* YRu4Ge2 (P42/mnm): ML-DFT (r2SCAN) formation energy -0.40 eV per atom
* Yb2CrS4 (P-1): ML-r²SCAN+rVV10 formation energy -1.78 eV per atom